These notes report only estimates from a machine-learned model of what the named methods would give, not calculations or measurements. Some random noise has been added.

Our ML-estimated DFT (r2SCAN) estimate of the best-site segregation energy (interface minus semiconductor interior) for an interstitial Cr atom at the junction of Mo and Ge(001) (remark: an idealized interface) is -2.1 eV.
The interfacial dopant segregation energy for the Au3Zn/Si(111) heterointerface hosting a substitutional Te atom (remark: an idealized interface), according to ML-estimated DFT (r2SCAN), is about -2.0 eV.
In ML-estimated hybrid DFT (HSE06), the binding energy Eb (positive = bound) for neutral defects associated with the (V_O + W_Zr) complex in zircon (ZrSiO4) is 3.0 eV.
What does ML-estimated r²SCAN+rVV10 give for the relaxed work of separation (cost per unit area of detaching the film, with the impurity on the more favourable face) of the Rh(001)/La2SiO5(-101) interface with 11.0 atoms/nm² of Cl (remark: this method failed a lab check: a work of adhesion's change between two substrates)? 0.9 J/m^2.
ML-estimated hybrid DFT (HSE06) predicts the interstitial trapping energy (energy before capture minus energy after, neutral charge states throughout) for the defect in Ge made by adding the C interstitial to a vacancy with four S on neighbouring lattice sites to be 1.08 eV.
Checked the ML-estimated DFT (r2SCAN) bulk-to-interface segregation energy for an interstitial Pt atom at an interface site in the NbH2/Si(110) stack (remark: an idealized interface) and got -2.2 eV.
Applied to a vacant site bordered by four As in substitutional positions in diamond cubic silicon with an extra Nb atom between lattice sites attached, ML-estimated hybrid DFT (HSE06) gives the interstitial binding energy (relative to the existing neutral cluster and a distant neutral interstitial, positive if bound) as 1.06 eV.
The ML-estimated DFT (r2SCAN) prediction for the best-site segregation energy (interface minus semiconductor interior) of Co (hcp) on Si(001) with a single Hf interstitial at the interface (remark: an idealized interface) is -2.98 eV.
Turning to the titanium interstitial next to a cadmium atom occupying a boron lattice site in cubic boron arsenide (F-43m), the ML-estimated hybrid DFT (HSE06) binding energy (positive if they attract) (between neutral defects) amounts to 1.9 eV.
The ML-estimated DFT (r2SCAN) value of the interfacial segregation energy (energy at the preferred interface site, taking the semiconductor interior as zero) for a single Cr interstitial at the buried interface of Pd (fcc)-covered Si(110) (remark: an idealized interface) is about -1.8 eV.
Here the minimum segregation energy (interface minus semiconductor interior, at the most favourable site) for the Zn_Si substitutional defect at the interface that SiGe(110) forms with TaC (rock salt) (remark: an idealized interface) is given by ML-estimated DFT (r2SCAN) as about -0.64 eV.
System: a S interstitial next to a Zn interstitial in α-germanium; functional: ML-estimated hybrid DFT (HSE06); Eb for neutral pair from neutral constituents (> 0 is attractive): 1.16 eV.
For reference, the ML-estimated hybrid DFT (HSE06) pairing energy (neutral defects, > 0 is attractive) for a nearest-neighbor Au_{Ga}–Cd_{Ga} pair in zinc blende gallium(III) arsenide is 0.4 eV.
